Predictions of a model fitted to DFT for real and hypothetical materials:

Within ML-r²SCAN+rVV10 with HSE06 band edges, I4/mmm SrGa4(112) on Fm-3m Li2Te(111) (remark: this method failed a lab check) is found to have an electron barrier of 1.34 eV. a H-phase Ti2AlN(0001)/cubic GaSb(100) stack, fit 4 was studied in ML-r²SCAN+rVV10 with HSE06 band edges (remark: this method failed a lab check), where its electron barrier equals 0.59 eV. Within ML-r²SCAN+rVV10 with HSE06 band edges, Cmcm ZrSi2(010) on Fm-3m Li2S(110) (remark: this method failed a lab check) is found to have an electron barrier of 1.18 eV. Within ML-r²SCAN+rVV10 with HSE06 band edges, a tetragonal Nb5Te4(100)/tetragonal Sr4P2O(101) stack (remark: this method failed a lab check) is found to have an electron barrier of 1.20 eV. a cubic TbHg(110)/rhombohedral KHoS2(10-11) stack was studied in ML-r²SCAN+rVV10 with HSE06 band edges (remark: this method failed a lab check; 4f levels left out), where its electron barrier equals 0.26 eV. Within ML-r²SCAN+rVV10 with HSE06 band edges, Cmcm NbB(001) on Pnnm In4Te3(100) (remark: this method failed a lab check) is found to have an electron barrier of 0.13 eV. Within ML-r²SCAN+rVV10 with HSE06 band edges, Cmcm ZrSi2(010) on R-3m CuAlO2(01-12) (remark: this method failed a lab check) is found to have an electron barrier of 1.25 eV. Within ML-r²SCAN+rVV10 with HSE06 band edges, Fm-3m Fe3Al(110) on Fm-3m GeTe(111) (remark: this method failed a lab check) is found to have an electron barrier of 0.19 eV.